Estimated by a model fitted to DFT

HfO2 (Pca21), I on the O site paired with a H_i interstitial by estimated HSE06 => energy released by the reaction I_O(+1) + H_i(-1) → I_O–H_i(0) 0.66 eV
rutile SnO2, complex of Cl replacing an O atom and Sr replacing a Sn atom by surrogate HSE06 => charge-conserving binding energy for Cl_O(+1) + Sr_Sn(-2) → Cl_O–Sr_Sn(-1) 1.33 eV
diamond cubic Si (Fd-3m), Pd-on-Si substitution paired with one F atom in an interstitial position at nearest-neighbour distance by surrogate HSE06 => binding energy (positive if they attract) (Fermi level at the valence band's top) 0.4 eV
c-In2O3, interstitial F next to interstitial In by estimated HSE06 => binding energy at E_F = the conduction band's bottom 1.25 eV
β-Ga2O3 (C2/m), potassium at a gallium site paired with a Zr_Ga substitution by surrogate HSE06 => binding energy of the 0 complex 0.6 eV
theta-alumina (C2/m), F on the O site paired with the vanadium interstitial by ML-HSE06 => pairing energy (neutral pair from neutral constituents, positive means attraction) 1.39 eV
α-quartz SiO2 (P3221), complex of Hf on the Si site and Y substituting for Si by ML-predicted HSE06 => binding energy associated with Hf_Si(0) + Y_Si(0) → Hf_Si–Y_Si(0) 0.43 eV
cubic BN, Sr at a site normally held by B in the first coordination shell of interstitial C by ML-predicted HSE06 => binding energy (Fermi level at the conduction band's bottom) -0.03 eV